Surrogate-model predictions

1. NbGa3 (112)/YbIn (110) interface: ML-estimated r²SCAN+rVV10 ideal work of separation 2.16 J/m^2
2. Fd-3m CoCr2O4(100) on I-42d MgSiAs2(101): ML-estimated r²SCAN+rVV10 ideal work of separation 2.25 J/m^2
3. Nb3Si (100)/SrO (100) interface: ML-estimated r²SCAN+rVV10 (remark: this method failed a lab check: work of separation) ideal work of separation 1.72 J/m^2
4. Pm-3m RbCaF3(100) on F-43m NbRuSb(100): ML-estimated r²SCAN+rVV10 ideal work of separation 0.85 J/m^2
5. Cu (111)/ThIr5 (0001) interface: ML-estimated r²SCAN+rVV10 ideal work of separation 4.14 J/m^2
6. TmTl (100)/Ir3Si (001) interface: ML-estimated r²SCAN+rVV10 ideal work of separation 4.62 J/m^2
7. ZrTe (10-10)/NdGa2 (10-11) interface: ML-estimated r²SCAN+rVV10 ideal work of separation 1.05 J/m^2
8. TiC (100)/CaTi2O4 (021) interface: ML-estimated r²SCAN+rVV10 ideal work of separation 2.9 J/m^2
9. Pt (100)/La2O2S (0001) interface: ML-estimated r²SCAN+rVV10 (remark: this method failed a lab check: work of separation) ideal work of separation 1.61 J/m^2
10. PdCoO2 (01-15)/monoclinic HfO2 (10-1) interface: ML-estimated r²SCAN+rVV10 (remark: this method failed a lab check: work of separation) ideal work of separation 1.67 J/m^2
11. LaSF (001)/Ba2NF (0001) interface: ML-estimated r²SCAN+rVV10 ideal work of separation 1.13 J/m^2
12. Ti3AlN (100)/YZn (100) interface: ML-estimated r²SCAN+rVV10 ideal work of separation 2.66 J/m^2
13. NbC (100)/Zr5Te6 (11-20) interface: ML-estimated r²SCAN+rVV10 ideal work of separation 1.65 J/m^2
14. Ni3Sn4 (100)/AlInP2 (001) [zincblende (100)] interface: ML-estimated r²SCAN+rVV10 (remark: this method failed a lab check: work of separation) ideal work of separation 2.07 J/m^2
15. CuCl (110)/RuP2 (010) interface: ML-estimated r²SCAN+rVV10 ideal work of separation 1.41 J/m^2
16. ErMg (110)/HgCdTe2 (100) [zincblende (110)] interface: ML-estimated r²SCAN+rVV10 (remark: this method failed a lab check: work of separation) ideal work of separation 1.99 J/m^2